Estimates for ideal, clean interfaces

According to ML-estimated r2SCAN+rVV10, RbCaF₃(100) [Pm3̄m] covered by Co(0001) [P6₃/mmc] (remark: this method failed a lab check: work of separation) has a work per unit area to separate the interface into two free surfaces of 0.51 J/m². At the ML-estimated r2SCAN+rVV10 level, the B-terminated MgB₂(0001)–W(110) interface (remark: this method has passed no lab check, and failed one on pairs that react) shows a reversible work per unit area to separate the interface into two free surfaces of 6.46 J/m².